Task: estimate the ML-r²SCAN+rVV10 result for cubic HfP4Se4 in P-43n.
Answer: 12 component of the elastic stiffness tensor in Voigt notation 16 GPa

Q: What does ML-r2SCAN give for tetragonal AsPdSr in I41md?
A: The 12 component of the elastic stiffness tensor in Voigt notation is 44 GPa.

Task: estimate the ML-r2SCAN result for orthorhombic B4NbPu in Pbam.
Answer: 12 component of the elastic stiffness tensor in Voigt notation 75 GPa

Task: estimate the ML-r2SCAN result for NaCuHf2Se5 in Cmcm.
Answer: 12 component of the elastic stiffness tensor in Voigt notation 17 GPa

Q: What does ML-r2SCAN give for BaYMg2Ag4 in R-3m?
A: The 12 component of the elastic stiffness tensor in Voigt notation is 39 GPa.

Q: What does ML-r2SCAN give for orthorhombic Al2Ca3Ir2NiPt in Amm2?
A: The 12 component of the elastic stiffness tensor in Voigt notation is 76 GPa.

Task: estimate the ML-r²SCAN+rVV10 result for rhombohedral Ag2Al2Se7Y10 in R-3m.
Answer: 12 component of the elastic stiffness tensor in Voigt notation 43 GPa

Q: What does ML-r²SCAN+U give for cubic O8ReSb5 in F-43m?
A: The 12 component of the elastic stiffness tensor in Voigt notation is 37 GPa.

Q: What does ML-r²SCAN+U give for trigonal La4O15PbTi4 in P-3c1?
A: The 12 component of the elastic stiffness tensor in Voigt notation is 124 GPa.

Task: estimate the ML-r2SCAN result for trigonal AlCs2F6Li in P-3m1.
Answer: 12 component of the elastic stiffness tensor in Voigt notation 21 GPa

Task: estimate the ML-r2SCAN result for tetragonal Li7ScY2 in P-4m2.
Answer: 12 component of the elastic stiffness tensor in Voigt notation 17 GPa

Q: What does ML-r2SCAN give for rhombohedral Pt7Ti2Y3 in R-3m?
A: The 12 component of the elastic stiffness tensor in Voigt notation is 114 GPa.